Estimates, from a fitted model

# ML-estimated melting temperature T_m [K]; ML-estimated total thermal conductivity [W/(m K)]
Hg2Nb3Se2, 1300 3.17
Nb2Ba2O7, 1700 1.30
GaSr2, 970 0.99
OsF4 (#65), 580 3.39
Gd2.95Nd0.05Ga5O12 (#230), 2000 6.1
WNd, 1700 13.9
CdEuSiS4 (#40), 1300 1.36
K2SnAs2O6, 1100 2.12